# Approximate values from a learned model (not calculations)

Formula	Space group	Functional	Remark	Result
F dissolved in Cu at 450 K	-	ML-r2SCAN meta-GGA	-	GB segregation free energy -0.99 eV
GaPO3(OH)2	No. 2	ML-r2SCAN+rVV10	-	shear elastic modulus 51 GPa
Si0.5625Ge0.4375/Si0.875Ge0.125 on Sn(110)	-	ML-HSE06 + spin-orbit coupling	this method failed a lab check	valence band step from Si0.875Ge0.125 to Si0.5625Ge0.4375 0.13 eV
KIr(PO4)2	No. 12	ML-r2SCAN meta-GGA	-	shear elastic modulus 32.7 GPa